Estimates for ideal, clean interfaces

hexagonal Ti5Si3(10-11)/tetragonal BaSe3(101) junction by ML-predicted r2SCAN+rVV10 (remark: this method failed a lab check: work of separation) → work of separation 3.34 J/m²
R3m MoS2(0001) on P4mm BaTiO3(100) by ML-predicted r2SCAN+rVV10 → work of separation 0.61 J/m²
hexagonal HfB2(10-11)/orthorhombic As2SO6(001) junction by ML-predicted r2SCAN+rVV10 (remark: this method failed a lab check: work of separation) → work of separation 0.94 J/m²
P6/mmm SrAg5(0001) on P63/mmc Ti3AlC2(0001) by ML-predicted r2SCAN+rVV10 → work of separation 3.13 J/m²